PbIn2Cl4 (space group Pbam) by ML-r²SCAN shifted to the HSE06 gap + SOC => onset of direct absorption at 1 per μm 2.6 eV
melt-quenched amorphous (SnO2)0.806(In2O3)0.075(ZnO)0.118 by ML-r²SCAN+rVV10 (remark: a learned potential made the glass) => mean coordination of the cations 5.7